strontium indium iron sulfide SrIn6FeS11 (Pmmn), sulfur vacancy (VS), at the allowed chemical potentials that minimize its formation energy | ML-r²SCAN+rVV10 with HSE06 band edges (remark: further charges may be stable) | formation energy (EF = Eg/2) 1.02 eV
sodium molybdenum sulfide Na2Mo3S4 (P-1), (001) facet | ML-r2SCAN | ionization potential 2.85 eV
Sc3Al2Ga4As3P6 (Pm), antisite phosphorus on the gallium sublattice (PGa) | ML-HSE06 (remark: further charges may be stable) | ε(+1/0) − Ev 0.81 eV
In3Sn on amorphous HfSiO4 | ML-r2SCAN (remark: a learned potential made the glass) | W_sep (unrelaxed) 0.25 J m⁻²